Estimates for ideal, clean interfaces

| compound | method | remark | work of separation [J/m²] |
|---|---|---|---|
| Im-3m Na(100) on Imm2 SrSi6N8(100) | ML-estimated r2SCAN+rVV10 | this method failed a lab check: work of separation | 1.5 |
| Ti3O (0001)/WN (0001) interface | ML-estimated r2SCAN+rVV10 | - | 7.8 |
| Cmcm Hf3AlN(010) on F-43m AlP(110) | ML-estimated r2SCAN+rVV10 | this method failed a lab check: work of separation | 2.8 |
| Pm-3n V3Si(111) on Pm-3m Pd3Sn(111) | ML-estimated r2SCAN+rVV10 | - | 3.5 |
| IrGe (011)/Pd2B (010) interface | ML-estimated r2SCAN+rVV10 | - | 2.3 |
| Pm-3m SrHg(110) on P63/mmc InGaO3(11-20) | ML-estimated r2SCAN+rVV10 | this method failed a lab check: work of separation | 2.2 |
| BiGaO3 (100)/ScTaO4 (010) interface | ML-estimated r2SCAN+rVV10 | - | 1.5 |
| Pb (111) in contact with B-terminated aluminium diboride-structured NbB2 (0001) | ML-estimated r2SCAN+rVV10 | this method has passed no lab check, and failed one on pairs that react | 1.7 |
| CuInSe2 (101)/ScTaO4 (010) interface | ML-estimated r2SCAN+rVV10 | - | 0.5 |
| Bi2Se3 (0001)/BaTe (100) interface | ML-estimated r2SCAN+rVV10 | - | 0.3 |
| MgGeN2 (010)/Ga2AsP (100) [zincblende (110)] interface | ML-estimated r2SCAN+rVV10 | - | 1.5 |
| P63/mmc AlTi4N3(0001) on P2/c InNbO4(010) | ML-estimated r2SCAN+rVV10 | this method failed a lab check: work of separation | 3.6 |
| PtSb (10-11)/WSi2 (110) interface | ML-estimated r2SCAN+rVV10 | - | 2.8 |
| Ti3O (0001)/Cs2P3 (111) interface | ML-estimated r2SCAN+rVV10 | this method failed a lab check: work of separation | 1.8 |
| Cu2ZnSiTe4 (110)/PbSe (110) interface | ML-estimated r2SCAN+rVV10 | - | 0.6 |
| ZnRh2O4 (110)/Ag3PO4 (110) interface | ML-estimated r2SCAN+rVV10 | - | 1.6 |
| Zr3O (0001)/RbBr (110) interface | ML-estimated r2SCAN+rVV10 | this method failed a lab check: work of separation | 0.6 |
| CdTe (111)B/RbO (011) interface | ML-estimated r2SCAN+rVV10 | - | 0.6 |
| monoclinic MoO2 (010)/TaO2 (101) interface | ML-estimated r2SCAN+rVV10 | - | 2 |
| CaTi2O4 (001)/LiC (101) interface | ML-estimated r2SCAN+rVV10 | this method failed a lab check: work of separation | 1.2 |
| P4/mmm TiAl(101) on P42/m La2Pd2O5(110) | ML-estimated r2SCAN+rVV10 | this method failed a lab check: work of separation | 3 |
| MgPd (100)/Zr9S2 (001) interface | ML-estimated r2SCAN+rVV10 | - | 3.9 |
| LaCuO3 (10-14)/YIr2 (110) interface | ML-estimated r2SCAN+rVV10 | - | 4.1 |
| Y4C5 (110)/HfRu (110) interface | ML-estimated r2SCAN+rVV10 | - | 2.7 |